Neural-network predictions for materials that may not exist (not first-principles results).

[ML-r²SCAN] Li1 Se6 Zr5 (space group P-4n2, no. 118): formation enthalpy = -1.5 eV/atom
[ML-r²SCAN+rVV10] Rb2CePuO4 (space group P2/m): formation enthalpy = -2.8 eV/atom
[ML-r²SCAN] Mn1 P2 Rh1 Sr1 (space group I-4m2, no. 119): formation enthalpy = -1.0 eV/atom
[ML-r²SCAN] Hf2Pd9S (space group P4/mmm): formation enthalpy = -0.7 eV/atom